Estimated by a model fitted to DFT

When Lu replacing a Hf atom paired with an extra, interstitial O atom in monoclinic HfO2 in P21/c is calculated with ML-HSE06 (remark: shallow levels aren't counted), the thermodynamic -1/-3 level above the valence band is 2.7 eV.